{"formula": "BiY6As3S2", "sg": "C2/m", "xc": "ML-DFT (r2SCAN)", "estimated band gap [eV]": 0.0}
{"formula": "Rb2PbP2O7", "sg": "C2/c", "xc": "ML-DFT (r2SCAN)", "estimated band gap [eV]": 4.9}
{"formula": "Y3RuO7", "sg": "P21/c", "xc": "ML-DFT (r2SCAN)", "estimated band gap [eV]": 1.2}
{"formula": "InTi7S12", "sg": "C2/m", "xc": "ML-DFT (r2SCAN)", "estimated band gap [eV]": 0.0}
{"formula": "OCo5Sb2", "sg": "Immm", "xc": "ML-DFT (r2SCAN)", "estimated band gap [eV]": 0.0}
{"formula": "AlGaMg2Li4", "sg": "R3m", "xc": "ML-DFT (r2SCAN)", "estimated band gap [eV]": 0.0}
{"formula": "Zn3Pd3Sr2", "sg": "Immm", "xc": "ML-r²SCAN+rVV10", "estimated band gap [eV]": 0.0}
{"formula": "Y4Sr3O9", "sg": "P6322", "xc": "ML-DFT (r2SCAN)", "estimated band gap [eV]": 3.9}